crystal & functional & remark & valence-band offset (first layer minus the second layer) [eV] \\
\hline
junction between β-Ga1.5Al0.5O3 and β-Al0.5In0.25Ga1.25O3, coherently strained to (010)-oriented β-AlIn0.5Ga0.5O3 & an ML model of a dielectric-dependent hybrid + SOC & this method failed a lab check & 0.0 \\
junction between β-Ga0.75Al1.25O3 and β-Al0.25In0.25Ga1.5O3, coherently strained to (001)-oriented β-AlGaO3 & an ML model of a dielectric-dependent hybrid + SOC & this method failed a lab check & -0.3 \\
junction between β-Al0.25In0.25Ga1.5O3 and β-Ga0.5Al1.5O3, coherently strained to (−201)-oriented β-Ga2O3 & an ML model of a dielectric-dependent hybrid + SOC & this method failed a lab check & 0.5 \\
junction between β-Al1.25In0.25Ga0.5O3 and β-Al1.25In0.5Ga0.25O3, coherently strained to (010)-oriented β-In0.25Ga1.75O3 & an ML model of a dielectric-dependent hybrid + SOC & this method failed a lab check & 0.0 \\
junction between BaTi0.75Sn0.25O3 and Sr0.5Ba0.5TiO3, coherently strained to (001)-oriented PbSn0.5Ti0.5O3 & an ML model of a dielectric-dependent hybrid + SOC & this method failed a lab check & -0.3 \\
junction between Pb0.5Ca0.5HfO3 and LaScO3, coherently strained to (001)-oriented KTaO3 & an ML model of a dielectric-dependent hybrid + SOC & this method failed a lab check & 1.0 \\
K0.5Ag0.5TaO3/NaTa0.5Nb0.5O3 on BaHf0.25Ti0.75O3(001) & an ML model of a dielectric-dependent hybrid + SOC & this method failed a lab check & 0.1 \\
junction between β-Ga0.75Al1.25O3 and β-Ga0.5Al1.5O3, coherently strained to (010)-oriented β-Al1.5In0.25Ga0.25O3 & an ML model of a dielectric-dependent hybrid + SOC & this method failed a lab check & 0.1 \\
junction between BiInO3 and Bi0.5La0.5ScO3, coherently strained to (001)-oriented SrZrO3 & an ML model of a dielectric-dependent hybrid + SOC & this method failed a lab check & 0.2 \\
junction between Ca0.5Ba0.5ZrO3 and SrTi0.75Sn0.25O3, coherently strained to (001)-oriented LaYO3 & an ML model of a dielectric-dependent hybrid + SOC & this method failed a lab check & -0.6 \\
junction between Ca0.5Pb0.5Zr0.75Sn0.25O3 and PbHf0.25Zr0.75O3, coherently strained to (001)-oriented GdScO3 & an ML model of a dielectric-dependent hybrid + SOC & this method failed a lab check & 0.3 \\
junction between SrTi0.75Sn0.25O3 and La0.5Bi0.5Al0.25Sc0.75O3, coherently strained to (001)-oriented LaScO3 & an ML model of a dielectric-dependent hybrid + SOC & this method failed a lab check & -0.6 \\
junction between KSb0.75Ta0.25O3 and CaZrO3, coherently strained to (001)-oriented PbHfO3 & an ML model of a dielectric-dependent hybrid + SOC & this method failed a lab check & 0.1 \\
β-In0.25Ga1.75O3/β-Al1.25Ga0.75O3 on β-Al0.5In0.5GaO3(001) & an ML model of a dielectric-dependent hybrid + SOC & this method failed a lab check & 0.2 \\
junction between K0.5Ag0.5Nb0.5Sb0.5O3 and CaSn0.5Hf0.5O3, coherently strained to (001)-oriented KNbO3 & an ML model of a dielectric-dependent hybrid + SOC & this method failed a lab check & 0.6 \\
junction between Pb0.5Ba0.5TiO3 and SrHf0.25Zr0.75O3, coherently strained to (001)-oriented BiScO3 & an ML model of a dielectric-dependent hybrid + SOC & this method failed a lab check & 1.3 \\